* cubic NdW3 (space group Fm-3m), (110) slab: an ML model of the study of adsorption in HSE06 (starting from r2SCAN's structures) adsorption energy of O by HSE06 -2.37 eV
* orthorhombic CaAg (space group Cmcm), (010) slab: ML-RPBE adsorption energy of C by RPBE 3.31 eV